Estimated by a model fitted to DFT

{"compound": "hexagonal Ta2GaC(0001)/cubic LaMg(110) interface", "method": "estimated r2SCAN+rVV10", "ideal work of separation (W_sep) [J/m2]": 3.06}
{"compound": "hexagonal NbN(10-11)/tetragonal BaTe3(101) interface", "method": "estimated r2SCAN+rVV10", "remark": "this method failed a lab check: work of separation", "ideal work of separation (W_sep) [J/m2]": 2.54}
{"compound": "monoclinic Co2Al9(001)/B2 ErMg(100) interface", "method": "estimated r2SCAN+rVV10", "ideal work of separation (W_sep) [J/m2]": 2.98}
{"compound": "tetragonal Ta2Ni(101)/hexagonal Sm(0001) interface", "method": "estimated r2SCAN+rVV10", "ideal work of separation (W_sep) [J/m2]": 3.38}
{"compound": "Pm-3m ErMg(110) on C2/m Nb6C5(11-1)", "method": "estimated r2SCAN+rVV10", "ideal work of separation (W_sep) [J/m2]": 3.36}
{"compound": "tetragonal Ta5Si3(110)/cubic Ar(110) interface", "method": "estimated r2SCAN+rVV10", "remark": "this method failed a lab check: work of separation", "ideal work of separation (W_sep) [J/m2]": 0.2}
{"compound": "α-W(110)/orthorhombic CoB(001) interface", "method": "estimated r2SCAN+rVV10", "ideal work of separation (W_sep) [J/m2]": 5.66}
{"compound": "hexagonal LiO(10-12)/orthorhombic GaO2H(100) interface", "method": "estimated r2SCAN+rVV10", "ideal work of separation (W_sep) [J/m2]": 1.71}
{"compound": "Pm-3m Sr3SnO(110) on C2/m SrBi2O4(100)", "method": "estimated r2SCAN+rVV10", "remark": "this method failed a lab check: work of separation", "ideal work of separation (W_sep) [J/m2]": 0.47}
{"compound": "tetragonal MnGa(001)/orthorhombic PdSi(011) interface", "method": "estimated r2SCAN+rVV10", "ideal work of separation (W_sep) [J/m2]": 3.05}
{"compound": "CsCl-type NdCd(100)/L21 Co2FeSi(100) interface", "method": "estimated r2SCAN+rVV10", "ideal work of separation (W_sep) [J/m2]": 3.87}
{"compound": "cubic YZn(110)/orthorhombic Zn2SnO4(100) [spinel (110)] interface", "method": "estimated r2SCAN+rVV10", "remark": "this method failed a lab check: work of separation", "ideal work of separation (W_sep) [J/m2]": 3.11}
{"compound": "pyrite-type CuS2(110)/PbFCl-type BaHCl(101) interface", "method": "estimated r2SCAN+rVV10", "remark": "this method failed a lab check: work of separation", "ideal work of separation (W_sep) [J/m2]": 0.62}
{"compound": "cubic FeRh(100)/monoclinic Ni3Sn4(100) interface", "method": "estimated r2SCAN+rVV10", "ideal work of separation (W_sep) [J/m2]": 3.77}
{"compound": "Pm-3m Ti3InN(100) on C2/m TaSb2(20-1)", "method": "estimated r2SCAN+rVV10", "ideal work of separation (W_sep) [J/m2]": 2.2}
{"compound": "B2 PrMg(100)/tetragonal Ti3Ge(110) interface", "method": "estimated r2SCAN+rVV10", "ideal work of separation (W_sep) [J/m2]": 2.27}